Estimated by a model fitted to DFT

monoclinic hafnium(IV) oxide (space group P21/c), interstitial manganese paired with a zirconium atom occupying a hafnium lattice site (Mn_i–Zr_Hf) by surrogate HSE06 -> E_b for (Zr_Hf-Mn_i)^{2-} from Zr_Hf^{-} + Mn_i^{-} (isolated defects minus complex) 0.12 eV
diamond cubic elemental silicon (space group Fd-3m), interstitial chromium paired with interstitial chromium (Cr_i–Cr_i) by ML-estimated HSE06 -> E_b for neutral pair from neutral constituents (isolated defects minus complex) 0.98 eV
3C-carborundum, interstitial oxygen paired with a boron atom occupying a silicon lattice site (O_i–B_Si) by ML-predicted HSE06 -> E_b for Fermi level at the valence band maximum (isolated defects minus complex) 1.88 eV
beta-gallium sesquioxide (space group C2/m), interstitial nickel paired with an antimony atom occupying a gallium lattice site (Ni_i–Sb_Ga) by ML-estimated HSE06 -> E_b for Fermi level at the conduction band minimum (isolated defects minus complex) 0.39 eV